These calculated values have been blurred a little, so none is exact.

Our approximate DFT-r2SCAN estimate of the lowest calculated energy vs. the NN pair (charge -2, separation 4.24 Å) for the Al_{Ti}–N_{O} pair in anatase TiO2 is -0.35 eV.
For the lowest calculated energy vs. the NN pair (charge +2, separation 5.87 Å) for Te on As's site next to Te on As's site in CuAu-I ordered InGaAs2 (P-4m2, an ordered alloy), the approximate DFT-r2SCAN value is about 0.1 eV.
The predicted lowest calculated energy vs. the NN pair (charge -1, separation 3.64 Å) for the C_{N}–Ga_{Al} pair in wurtzite AlN (P6_3mc), using approximate DFT-r2SCAN, is 0.34 eV.
Using approximate DFT-r2SCAN, we find that the lowest calculated energy vs. the NN pair (charge +1, separation 5.68 Å) for Bi on Ge's site next to C on Ge's site in diamond-cubic Ge (Fd-3m) is about -0.27 eV.
The short answer is that the approximate DFT-r2SCAN lowest calculated energy vs. the NN pair (charge -3, separation 3.84 Å) for the C_{O}–In_{Hf} pair in baddeleyite-type HfO2 is about 0.10 eV.
Note on the Mo_{W}–P_{Se} pair in 2H-WSe2: lowest calculated energy vs. the NN pair (charge -1, separation 5.28 Å) with approximate DFT-r2SCAN is 0.16 eV.
The table lists the approximate DFT-r2SCAN lowest calculated energy vs. the NN pair (charge 0, separation 3.47 Å) for the C_{N}–P_{Si} pair in sinoite (Si2N2O) as about 0.79 eV.
For P incorporated on the C sublattice adjacent to vanadium incorporated on the Si sublattice in 4H-SiC (P6_3mc), approximate DFT-r2SCAN gives the lowest calculated energy vs. the NN pair (charge +2, separation 4.4 Å) as 0.59 eV.
Going by approximate DFT-r2SCAN, the lowest calculated energy vs. the NN pair (charge +1, separation 5.45 Å) for the Ga_{Si}–Se_{Si} pair in c-Si should be about 1.02 eV.
With approximate DFT-r2SCAN, the lowest calculated energy vs. the NN pair (charge +2, separation 3.74 Å) for the Al_{Ga}–F_{N} pair in wurtzite GaN (P6_3mc) is 0.33 eV.
If approximate DFT-r2SCAN is used for As on N's site next to Li on Ga's site in wurtzite GaN (P63mc) (remark: As_N–Li_Ga can rearrange into a lower defect), the resulting lowest calculated energy vs. the NN pair (charge -2, separation 4.54 Å) is 0.6 eV.
Our approximate DFT-r2SCAN estimate of the lowest calculated energy vs. the NN pair (charge 0, separation 3.79 Å) for the F_{O}–Li_{Zn} pair in wurtzite ZnO (P6_3mc) is 0.64 eV.
According to approximate DFT-r2SCAN, the lowest calculated energy vs. the NN pair (charge +2, separation 3.86 Å) for the F_{O}–Ti_{Al} pair in α-Al2O3 equals -0.26 eV.
Within approximate DFT-r2SCAN, the lowest calculated energy vs. the NN pair (charge +1, separation 4.71 Å) for the Ga_{Ge}–S_{Ge} pair in diamond-cubic Ge comes to 0.75 eV.
Estimated lowest calculated energy vs. the NN pair (charge -3, separation 4.6 Å) for the C_{O}–In_{Hf} pair in monoclinic HfO2 (approximate DFT-r2SCAN): about 0.2 eV.
The approximate DFT-r2SCAN value of the lowest calculated energy vs. the NN pair (charge -1, separation 4.54 Å) for the In_{Hf}–Ti_{Hf} pair in monoclinic HfO2 (P2_1/c) is 0.33 eV.
Entry for C on O's site next to Ca on Zr's site in monoclinic ZrO2 (P21/c): approximate DFT-r2SCAN lowest calculated energy vs. the NN pair (charge -4, separation 4.52 Å) = -0.7 eV.
